All results below come from a machine-learned surrogate that estimates what the named method would give; none is a calculation or measurement. Some random noise has been added.

With ML-estimated r2SCAN, the segregation energy (final minus initial energy as the dopant leaves the semiconductor interior for the best interface site) for the WGe2/Si (111) interface with a substitutional indium atom (remark: an idealized interface) is -1.03 eV.
Within ML-estimated r2SCAN, the interfacial segregation energy (energy at the preferred interface site, taking the semiconductor interior as zero) for substitutional selenium on the Si site where IrGe meets Si (111) (remark: an idealized interface) comes to -0.6 eV.
The ML-estimated r2SCAN interface segregation energy for an interface between Al0.6Nd0.4O1.5 and Si (001) containing carbon on a host lattice site (remark: an idealized interface; a learned potential made the glass) is about -1.07 eV.
If ML-estimated r2SCAN is used for one nitrogen atom in an interstitial position at the interface of Si (111) with an overlayer of IrGe (MnP type) (remark: an idealized interface), the resulting segregation energy per dopant atom is -1.4 eV.
The entry for the Ta2Ni (relaxed from COD 1524530)/Ge (001) heterointerface hosting the titanium interstitial (remark: an idealized interface) records the ML-estimated r2SCAN interface segregation energy (lowest-energy interface site minus semiconductor bulk site) as about -2.6 eV.
Note that the ML-estimated r2SCAN interfacial dopant segregation energy for iron at an interstitial site located at the SiGe (110)/C49-TiSi2 boundary (remark: an idealized interface) is -3.3 eV.
The table lists the ML-estimated r2SCAN interface segregation energy for a single nitrogen interstitial at the boundary between SiGe (110) and a film of Ir (remark: an idealized interface) as -1.4 eV.
